Machine-learning estimates, not calculations

Fm-3m CoSi2(111) on P-3m1 CaCd2As2(0001) by ML-r²SCAN+rVV10 (remark: this method failed a lab check: work of separation) => ideal work of separation (W_sep) 1.39 J/m²
Ta₂AlC (0001)/Ni₂B (101) interface by ML-r²SCAN+rVV10 => ideal work of separation (W_sep) 5.37 J/m²
Mg (101̄0)/YAlO₃ (100) interface by ML-r²SCAN+rVV10 (remark: this method failed a lab check: work of separation) => ideal work of separation (W_sep) 1.27 J/m²
P-3m1 SnSe2(0001) on C2/m In2Si2O7(110) by ML-r²SCAN+rVV10 => ideal work of separation (W_sep) 0.38 J/m²